According to ML-r2SCAN, AgAu4In (C2/m) has a L* of 88.2.
According to ML-r2SCAN, CsRbPdGe₂ (P-1, No. 2) has a stiffness coefficient c11 of 36 GPa.
According to ML-r2SCAN+U, Zn₂Mo₃O₈ (P6₃mc, No. 186) has an energy separation to the next valence band of the same spin of 0.000 eV.
According to ML-r2SCAN, Pa2BeB10 (P4/mmm) has a lowest plasmon excitation energy of 19.2 eV.